Neural-network predictions for materials that may not exist (not first-principles results)

Q: What does ML-HSE06 give for O vacancy in LaAgOS (Pcca) (remark: further charges may be stable)?
A: The transition level above valence band (+1/0) is 2.3 eV.

Q: What does ML-r²SCAN+rVV10 with HSE06 band edges give for a P vacancy (V<sub>P</sub>) in In<sub>7</sub>YP<sub>8</sub> (F-43m) (remark: further charges may be stable)?
A: The transition level above valence band (+1/0) is 1.1 eV.

Q: What does ML-DD-RSH-CAM give for Mg at the La position (Mg<sub>La</sub>) in orthorhombic La<sub>2</sub>TiO<sub>5</sub> (remark: further charges may be stable)?
A: The transition level above valence band (+1/0) is 1.8 eV.

Q: What does ML-r²SCAN+rVV10 with HSE06 band edges give for F on S's site in HfS2 (P63/mmc) (remark: further charges may be stable)?
A: The transition level above valence band (+1/0) is 1.8 eV.